compound & space group & method & mh* [m_0] \\
\hline
LiVO3 & R-3 & ML-r2SCAN+U & 3.2 \\
trigonal Ti2GaLiO6 & P-31m & ML-DFT (r2SCAN) & 2.1 \\
monoclinic Mo3Zn2Tl2O12 & P21/c & ML-DFT (r2SCAN) & 8 \\
orthorhombic Sn2Y2Ca2SrRb2Te9 & P212121 & ML-r2SCAN+rVV10 & 0.7 \\
monoclinic K4P2O6·4H2O & P21/c & ML-r2SCAN+rVV10 & 19 \\
orthorhombic GeBN2Cl & Cmcm & ML-r2SCAN+rVV10 & 1.2 \\
Ag3SbO4 & P41 & ML-DFT (r2SCAN) & 3.2 \\
Rb2NbSCl5 & I4mm & ML-r2SCAN+rVV10 & 2.1 \\
orthorhombic Sn2CaSrO6 & Pmn21 & ML-DFT (r2SCAN) & 3 \\
tetragonal ZnCdSiSe4 & I-4 & ML-DFT (r2SCAN) & 1.0 \\
triclinic SnAs2O7 & P-1 & ML-DFT (r2SCAN) & 9 \\
rhombohedral CaTlSeI & R3m & ML-r2SCAN+rVV10 & 0.6 \\